# Values estimated by a neural network for known or invented materials (not calculations)

Compound  Space group  Method  Largest sphere-integrated spin magnetic moment [Bohr magnetons]
Zn2NbPuO6  P21/c  ML-r2SCAN+U  4.2
Ti3CuGa2  P4/mmm  ML-DFT-r2SCAN  0.7
ScFe6AlGe5  Pm  ML-DFT-r2SCAN  2.5
Ta<sub>3</sub>Cr<sub>10</sub>C<sub>3</sub>N<sub>3</sub>  P2<sub>1</sub>, no. 4  ML-DFT-r2SCAN  1.7